Mn3Nb2Ru2Pt3 in P-6m2 was studied in ML-r²SCAN, where its predicted band gap equals 0.00 eV.
Th2Te3Pd3S8 in #123 was studied in ML-r²SCAN+rVV10, where its predicted band gap equals 0.00 eV.
Within ML-PBEsol, the Nb-V compound Nb7V6 in #166 is found to have a predicted band gap of 0.00 eV.
Within ML-r²SCAN, Mg39GaCu15CdO64 in #5 is found to have a predicted band gap of 0.68 eV.